compound, symmetry, system, theory, remark, result
Ge1 Y1 Zr1, "P4/nmm, No. 129", (0 0 1)-oriented surface, ML-r2SCAN meta-GGA, -, E_surf 0.8 J m⁻²
Zr in Ta at 650 K, -, -, ML-r2SCAN meta-GGA, -, free energy of solute segregation to grain boundaries -0.5 eV
"Hg0.25Zn0.4375Cd0.3125Se–In0.125Al0.875As0.375P0.625 heterointerface, coherently strained to (001)-oriented Hg0.5625Mg0.4375S", -, -, ML-HSE06 + SOC, this method failed a lab check, conduction band offset Ec(In0.125Al0.875As0.375P0.625) − Ec(Hg0.25Zn0.4375Cd0.3125Se) 0.7 eV
Cs2 Ni2 Pu1 S4, "C2/m, No. 12", -, ML-r2SCAN meta-GGA, -, Drude plasma frequency 1.1 eV
GaTlBr4, Pnna, -, ML-r2SCAN meta-GGA, -, high-frequency dielectric constant ε∞ (r2SCAN) 3.6
As3 Ga1 Ti2, "P-3m1, No. 164", -, ML-r2SCAN meta-GGA, -, Drude plasma frequency 3.3 eV
amorphous 78.6Ga2O3·21.4ZrO2, -, -, ML-r2SCAN+rVV10, a learned potential made the glass, density 5.3 g/cm^3
interface between GaNbO4 and GaN, -, -, ML-r2SCAN with hybrid band edges, a learned potential made the glass; this method failed a lab check, CBO (GaNbO4 minus GaN) 1.2 eV
Ba2 Hg1 Se2, "P4/nmm, No. 129", -, ML-r2SCAN+rVV10, without LO-TO splitting, highest phonon wavenumber at q = 0 (without LO–TO splitting) 151 cm⁻¹
Co2 Ni5 Pd1, "Pbam, No. 55", (1 1 1)-oriented surface, an ML model of the study of adsorption in HSE06+D4 (starting from r2SCAN's structures), -, S adsorption energy (HSE06+D4) -2.1 eV
Cu1 Mg3 Pd2, "Cmmm, No. 65", -, ML-r2SCAN meta-GGA, -, Drude plasma frequency 7.3 eV
In1 Sc1 Te3, "Cmc21, No. 36", "N_Te defect, in the growth limit that most favours this defect", ML-r2SCAN+rVV10 with HSE06 band edges, further charges may be stable, energy of defect formation with the Fermi level at the gap centre 1.4 eV
amorphous Ge28Te22Se13S37, -, -, ML-r2SCAN+rVV10, a learned potential made the glass, ΔE_form -0.2 eV per atom
As4 Ba3 Pd2, "C2/m, No. 12", -, ML-r2SCAN meta-GGA, -, modulus of rigidity 30 GPa
Ge1 K1 Rb1 S1 Se2, "C2/m, No. 12", temp. 300 K, ML-r2SCAN+rVV10, -, lattice contribution to thermal conductivity in the isotopically pure limit 0.6 W/mK
Li14 Sn2 Zn9, "I4/m, No. 87", -, ML-HSE06 hybrid DFT, -, estimated band gap 0.0 eV
amorphous Ge38Si6Se56, -, -, ML-HSE06 hybrid DFT, a learned potential made the glass, estimated bandgap without tail states 2.1 eV
Pd2 Y5, "C2/c, No. 15", (3 1 2)-oriented surface, ML-r2SCAN meta-GGA, -, E_surf 1.1 J m⁻²
orthorhombic ScAlN2 (100) [wurtzite (11-20)] covered by cubic MgS (100), -, -, ML-r2SCAN+rVV10, this method failed a lab check, interface separation energy 1.2 J m⁻²
Ca10 Pt7 Si3, "P63/mcm, No. 193", -, ML-r2SCAN meta-GGA, -, estimated band gap 0.0 eV
RuAl (110) bonded to HfGeO4 (001), -, -, ML-r2SCAN+rVV10 with HSE06 band edges, -, n-type Schottky barrier height 2.0 eV
BaSi on GaP(001), -, -, ML-r2SCAN with HSE06 band edges, this method failed a lab check, n-type Schottky barrier height 1.1 eV
Mg1 O6 W1 Zn2, "R3, No. 146", -, ML-PBEsol+U, -, electronic dielectric constant 5.0
Co1 Cs2 In1 Se4, "Fddd, No. 70", -, ML-r2SCAN+rVV10, -, E_f -0.9 eV per atom
K1 O6 Sc1 Zr2, "C2/c, No. 15", (1 1 -1)-oriented surface, ML-r2SCAN meta-GGA, -, valence band maximum below the vacuum level 5.7 eV
film of orthorhombic RuP2 (010) on tetragonal HfO2 (001), -, -, ML-r2SCAN+rVV10 with HSE06 band edges, -, valence band offset Ev(RuP2) − Ev(HfO2) 3.4 eV
Si2Ag3Te8As, R-3m, -, ML-r2SCAN meta-GGA, -, modulus of rigidity 14 GPa
Ni3Ga2S2, R-3m, (10-10) surface, ML-r2SCAN meta-GGA, -, work function φ 4.8 eV
Ti3Ga on 3C-SiC(001), -, -, ML-r2SCAN meta-GGA, -, interfacial energy 1.4 J m⁻²
Cr1 Te3 V2, "Cmcm, No. 63", -, ML-r2SCAN+rVV10, -, estimated band gap 0.0 eV
Ca1 Cd1 O8 S2, "I-4m2, No. 119", -, ML-r2SCAN meta-GGA, -, electron effective mass 0.5 m0
Sr2SiO4, Cmc21, "Sr and Si on each other's sites, charge: 0", ML-r2SCAN meta-GGA, -, swap energy ΔE_swap for two nearby atoms 5.4 eV